Machine-learning estimates, not calculations

| crystal | case | method | result |
|---|---|---|---|
| zinc-blende ZnTe | strontium at a zinc site paired with a Ti_Zn substitution | estimated HSE06 | binding energy of the complex formed via Sr_Zn(0) + Ti_Zn(-1) → Sr_Zn–Ti_Zn(-1) 0.1 eV |
| bulk 2H-WS2 | complex of Be at a W site and Mg substituting for W | ML-predicted HSE06 | binding energy of the 0 complex 1.31 eV |